compound & symmetry & case & method & remark & result \\
\hline
Ca$_{2}$PtLa$_{8}$ & No. 12 & - & ML-DFT (r2SCAN) & - & estimated energy gap 0.00 eV \\
Mo$_{3}$SBiF$_{23}$ & No. 1 & - & ML-optB86b-vdW & - & estimated energy gap 1.85 eV \\
Bi solute in Cu at 500 K & - & - & ML-DFT (r2SCAN) & - & grain-boundary segregation free energy ΔG$_{seg}$ -1.04 eV \\
amorphous Zr-Si-Ta-Hf-O (cation ratio Zr:Si:Ta:Hf = 48:28:13:11) & - & - & ML-r2SCAN+rVV10 & a learned potential made the glass & formation energy per atom -3.35 eV/atom \\
AlGeAs & No. 156 & Tl substituting for As ($\mathrm{Tl_{As}}$) & ML-r2SCAN with HSE06 band edges & further charges may be stable & (-/0) CTL above the VBM 0.37 eV \\
SrSi/diamond(001) interface & - & - & ML-DFT (r2SCAN) & - & energy per unit interface area 4.00 J/m² \\
Mg/diamond(001) interface & - & - & ML-DFT (r2SCAN) & - & energy per unit interface area 3.50 J/m² \\
VNi$_{2}$/BP(001) interface & - & - & ML-DFT (r2SCAN) & - & energy per unit interface area 1.26 J/m² \\